Neural-network predictions for known or invented materials:

Within ML-r2SCAN shifted to the HSE06 gap, CaBiNbO6 [P-31c] is found to have an onset of direct absorption at 10 per μm of 3.70 eV.